formula, space group, functional, cohesive energy with SOC [eV per atom]
Ge8Tl5Te, #82, ML-r2SCAN+rVV10, 2.88
Mg12AlZn3In3Cu7, #107, ML-DFT-r2SCAN, 2.53
Ba2CuGaS4, P21/m, ML-r2SCAN+rVV10, 4.56
Sb3SBr4F3, #156, ML-r2SCAN+rVV10, 2.92
BaYBi3, #52, ML-r2SCAN+rVV10, 3.40
Cs3K3Ge2Ru2O13, #164, ML-DFT-r2SCAN, 4.28
Sc2ZrNiPt2Ag3, #38, ML-DFT-r2SCAN, 4.72
La2AuGe2, #141, ML-DFT-r2SCAN, 4.70
ScPtGe3, #10, ML-DFT-r2SCAN, 4.64
Zn2InTeO6, #15, ML-DFT-r2SCAN, 3.81
Cu3HgS8, #148, ML-r2SCAN+rVV10, 3.27
CoAu5Zn6, #12, ML-DFT-r2SCAN, 2.77